Formula  Symmetry  Theory  Plasma frequency ω_p [eV]
orthorhombic Ni4Mo10Nb3Y3  Amm2  ML-DFT-r2SCAN  2.71
YNiCuGe2  Pmma  ML-DFT-r2SCAN  4.58